Crystal & Space group & System & Theory & Remark & Result \\
\hline
Sr2Nb2S7 & Cmc21 & Sr migration by the vacancy mechanism, charge: 2, path: the easiest & ML-r2SCAN on a learned potential's paths & - & migration energy 1.14 eV \\
Ca$_3$Zn$_4$Si$_4$ & Immm & - & ML-DFT-r2SCAN & - & bulk resistivity at room temperature 34.2 uOhm cm \\
BaSi4O9 & P321 & Ba migration by the vacancy mechanism, charge: 2, path: the easiest & ML-r2SCAN on a learned potential's paths & - & migration energy 1.71 eV \\
a-Al$_{19}$S$_{81}$ & - & - & ML-r2SCAN+rVV10 & a learned potential made the glass & energy of formation ΔE$_f$ -0.40 eV per atom \\
TiIr on AlN(0001) & - & - & ML-r2SCAN with HSE06 band edges & this method failed a lab check & n-type barrier height 2.88 eV \\
La4Al2CuSiNi7 & Pnma & - & ML-DFT-r2SCAN & - & E$_{form}$ -0.48 eV per atom \\
HfSe$_2$ & P-3m1 & substitutional bromine impurity at the selenium site & ML-DD-RSH-CAM & further charges may be stable & ε(+1/0) − E$_v$ 1.22 eV \\
Mg$_2$In$_2$Te$_3$S$_2$ & P-3m1 & T = 300 K & ML-r2SCAN+rVV10 & - & lattice thermal conductivity κ$_{pure}$ of isotopically pure material 2.20 W/(m K) \\
monolayer WSe$_2$ in contact with Cu(110) & - & - & ML-r2SCAN+rVV10 & - & rigid work of separation 0.89 J/m² \\
a-As$_{22}$Sb$_{50}$Te$_{28}$ & - & - & ML-r2SCAN+rVV10 & a learned potential made the glass & dens. 5.91 g/cm^3 \\
Y$_3$AlCd$_{27}$Te$_{25}$Se$_8$ & C2/c & - & ML-r2SCAN+rVV10 & - & bulk modulus 40.3 GPa \\
Bi2SeTe2 & Immm & Bi migration by the vacancy mechanism, charge: 3, path: the easiest & ML-r2SCAN+rVV10 on a learned potential's paths & - & migration energy 1.03 eV \\
a-Zn$_{0.56}$Ge$_{0.34}$Hf$_{0.1}$O$_{1.44}$ & - & - & ML-r2SCAN+rVV10 & a learned potential made the glass & Young's modulus 90 GPa \\
Zn$_3$BeO$_4$ & Pmn2$_1$ & substitutional aluminum impurity at the zinc site & ML-r2SCAN with HSE06 band edges & further charges may be stable & ε(+1/0) − E$_v$ 3.45 eV \\
ZrPdCu & I4mm & - & ML-DFT-r2SCAN & - & modulus of rigidity 53 GPa \\
H$_3$VO$_4$ & I-42m & neutral oxygen vacancy defect, O-rich & ML-r2SCAN+rVV10 & - & defect formation enthalpy ΔH$_f$ 3.24 eV \\
CsSr3NF4 & Cc & - & ML-DFT-r2SCAN & - & optical dielectric constant calculated with r2SCAN 3.04 \\
a-Si$_{0.76}$Sr$_{0.13}$Al$_{0.11}$O$_{1.815}$ & - & - & ML-r2SCAN with HSE06's shift & a learned potential made the glass; this method failed a lab check & estimated Tauc-plot optical bandgap 6.81 eV \\
Sr3YGaO6 & R-3c & - & ML-DFT-HSE06 & - & optical dielectric constant 3.59 \\
K2LaCeO4 & P2/m & - & ML-DFT-HSE06 & - & estimated electronic band gap 2.61 eV \\
La$_3$Sb$_5$O$_{12}$ & I-43m & substitutional calcium impurity at the antimony site & an ML model of the study of a defect (r2SCAN, against HSE06's band edges) & further charges may be stable & defect formation energy for a midgap Fermi level, minimized over the allowed atomic chemical potentials 1.26 eV \\
I4/mmm TiAl3(001) on P63mc MgTe(10-10) & - & - & ML-r2SCAN+rVV10 & this method failed a lab check & work of interfacial separation 1.15 J/m² \\
AuCd$_3$ & P4/mmm & - & ML-DFT-r2SCAN & - & estimated electronic band gap 0.00 eV \\
Sr2TiO3F2 & P4/nmm & Li on Sr's site, in the growth that favours it most & ML-r2SCAN with HSE06 band edges & further charges may be stable & formation energy for E$_F$ in the middle of the band gap 0.71 eV \\
CdSe/In0.4375Ga0.5625As on InP(110) & - & - & ML-HSE06 + SOC & this method failed a lab check & electron barrier from CdSe into In$_{0.4375}$Ga$_{0.5625}$As -0.02 eV \\
MnSc$_{11}$Ge$_{24}$ & Pmmn & - & ML-DFT-PBEsol & - & modulus of rigidity 61 GPa \\
a-S$_{54}$Sb$_{25}$Se$_{21}$ & - & - & ML-r2SCAN+D3 & a learned potential made the glass & per-atom formation energy -0.07 eV per atom \\
amorphous B2Si2O7 on monolayer MoS2 & - & - & ML-r2SCAN with hybrid band edges & a learned potential made the glass; this method failed a lab check & conduction-edge offset (B$_2$Si$_2$O$_7$ minus MoS$_2$) 3.59 eV \\
CaGaPd & P4/nmm & - & ML-r2SCAN+rVV10 & - & ω$_p$ 5.07 eV \\
Nb$_3$Ge on InGaP$_2$(001) & - & - & ML-DFT-r2SCAN & - & interface energy per unit area -0.10 J/m² \\
AuZn on GaN(10-10) & - & - & ML-r2SCAN with HSE06 band edges & this method failed a lab check & n-type barrier height 1.23 eV \\
YC$_2$ on GaN(0001) & - & - & ML-r2SCAN with HSE06 band edges & this method failed a lab check & n-type barrier height 0.54 eV \\